The following values are all machine-learning estimates of the named functional's results, rather than calculations or measurements. Some random noise has been added.

Going by ML-estimated HSE06, the interstitial detachment energy (cost of moving the added interstitial far from the cluster, all species neutral) for a single W interstitial held at a vacant site bordered by two Bi in substitutional positions in silicon should be 2.1 eV.
ML-estimated HSE06 predicts the total binding energy (neutral cluster relative to all its separate neutral parts, positive if bound) for a vacancy decorated with two Mg and two Te on adjacent substitutional sites in germanium to be about 6.8 eV.
When the first-neighbour pair formed by one Co atom in an interstitial position and a single Ca atom replacing Ge in SiGe, ordered as zinc blende (the real alloy is random) (remark: all defects neutral) is treated with ML-estimated HSE06, the defect-pair binding energy is 2.2 eV.
System: an interstitial Al atom attached to a vacancy whose nearest neighbours include four Mg in germanium; functional: ML-estimated HSE06; neutral-interstitial binding energy: about 3.44 eV.
Checked the ML-estimated HSE06 neutral-pair binding energy for Co at an interstitial site as a nearest neighbour of interstitial Al in silicon and got 1.8 eV.
